Machine-learning estimates for real and hypothetical materials (not calculations):

crystal, theory, remark, result
a-Si0.75Y0.25O1.875, ML-r²SCAN, a learned potential made the glass, energy of formation -3.12 eV atom⁻¹
Pt3Sn(111) on LiGaO2(100) (β-NaFeO2 structure), ML-r2SCAN+rVV10 with HSE06 band edges, -, n-type SBH 2.27 eV